# Predictions of a model fitted to DFT for real and hypothetical materials (not first-principles results)

With an ML model of a dielectric-dependent hybrid + spin-orbit coupling, we obtain for the KTaO3–BaZr0.5Ti0.5O3 heterointerface, strained to CaSnO3 (001) (remark: this method failed a lab check) a conduction band offset (BaZr0.5Ti0.5O3 relative to KTaO3) of 0.42 eV.
With an ML model of a dielectric-dependent hybrid + spin-orbit coupling, we obtain for the β-AlGaO3–β-AlIn0.25Ga0.75O3 heterointerface, strained to β-AlGaO3 (010) (remark: this method failed a lab check) a conduction band offset (β-AlIn0.25Ga0.75O3 relative to β-AlGaO3) of -0.57 eV.
With an ML model of a dielectric-dependent hybrid + spin-orbit coupling, we obtain for the BiScO3–LaSc0.5In0.5O3 heterointerface, strained to K0.5Na0.5TaO3 (001) (remark: this method failed a lab check) a conduction band offset (LaSc0.5In0.5O3 relative to BiScO3) of 2.14 eV.
Calculations on KNbO3/LaGa0.25Sc0.75O3 on Ba0.5Pb0.5Zr0.5Ge0.5O3(001) with an ML model of a dielectric-dependent hybrid + spin-orbit coupling (remark: this method failed a lab check) yield a conduction band offset (LaGa0.25Sc0.75O3 relative to KNbO3) of 3.33 eV.
Calculations on the BiAlO3–Ba0.5Sr0.5TiO3 heterointerface, strained to SrTiO3 (001) with an ML model of a dielectric-dependent hybrid + spin-orbit coupling (remark: this method failed a lab check) yield a conduction band offset (Ba0.5Sr0.5TiO3 relative to BiAlO3) of 0.18 eV.
Calculations on SrTiO3/La0.5Bi0.5AlO3 on NaTa0.75Nb0.25O3(001) with an ML model of a dielectric-dependent hybrid + spin-orbit coupling (remark: this method failed a lab check) yield a conduction band offset (La0.5Bi0.5AlO3 relative to SrTiO3) of 0.73 eV.
With an ML model of a dielectric-dependent hybrid + spin-orbit coupling, we obtain for the β-(In0.25Ga0.75)2O3–β-(Al0.375Ga0.625)2O3 heterointerface, strained to β-Al0.75Ga1.25O3 (001) (remark: this method failed a lab check) a conduction band offset (β-Al0.75Ga1.25O3 relative to β-In0.5Ga1.5O3) of 1.10 eV.
Calculations on LaAlO3/KTaO3 on LSAT(001) with an ML model of a dielectric-dependent hybrid + spin-orbit coupling (remark: this method failed a lab check) yield a conduction band offset (KTaO3 relative to LaAlO3) of -1.84 eV.
With an ML model of a dielectric-dependent hybrid + spin-orbit coupling, we obtain for the Ba0.5Pb0.5ZrO3–BaTi0.75Ge0.25O3 heterointerface, strained to PrScO3 (001) (remark: this method failed a lab check) a conduction band offset (BaTi0.75Ge0.25O3 relative to Ba0.5Pb0.5ZrO3) of -1.22 eV.
With an ML model of a dielectric-dependent hybrid + spin-orbit coupling, we obtain for PbTiO3/K0.5Ag0.5NbO3 on Sr0.5Pb0.5Sn0.25Ti0.75O3(001) (remark: this method failed a lab check) a conduction band offset (K0.5Ag0.5NbO3 relative to PbTiO3) of -0.42 eV.
Calculations on PbZr0.75Ti0.25O3/Sr0.5Pb0.5Hf0.75Ti0.25O3 on SrGeO3(001) with an ML model of a dielectric-dependent hybrid + spin-orbit coupling (remark: this method failed a lab check) yield a conduction band offset (Sr0.5Pb0.5Hf0.75Ti0.25O3 relative to PbZr0.75Ti0.25O3) of 0.29 eV.
With an ML model of a dielectric-dependent hybrid + spin-orbit coupling, we obtain for β-Al0.75In0.25GaO3/β-AlGaO3 on β-Al0.25In0.25Ga1.5O3(−201) (remark: this method failed a lab check) a conduction band offset (β-AlGaO3 relative to β-Al0.75In0.25GaO3) of 0.25 eV.
Calculations on SrZrO3/Ba0.5Ca0.5SnO3 on PrScO3(001) with an ML model of a dielectric-dependent hybrid + spin-orbit coupling (remark: this method failed a lab check) yield a conduction band offset (Ba0.5Ca0.5SnO3 relative to SrZrO3) of -2.09 eV.
Calculations on the SrHfO3–La0.5Y0.5LuO3 heterointerface, strained to SrZr0.25Sn0.75O3 (001) with an ML model of a dielectric-dependent hybrid + spin-orbit coupling (remark: this method failed a lab check) yield a conduction band offset (La0.5Y0.5LuO3 relative to SrHfO3) of 1.11 eV.
With an ML model of a dielectric-dependent hybrid + spin-orbit coupling, we obtain for the Sr0.5Ca0.5SnO3–Sr0.5Pb0.5Zr0.5Hf0.5O3 heterointerface, strained to SrTi0.75Ge0.25O3 (001) (remark: this method failed a lab check) a conduction band offset (Sr0.5Pb0.5Zr0.5Hf0.5O3 relative to Sr0.5Ca0.5SnO3) of 0.70 eV.
Calculations on AgNbO3/PbTiO3 on Ba0.5Ca0.5Hf0.75Ge0.25O3(001) with an ML model of a dielectric-dependent hybrid + spin-orbit coupling (remark: this method failed a lab check) yield a conduction band offset (PbTiO3 relative to AgNbO3) of 0.47 eV.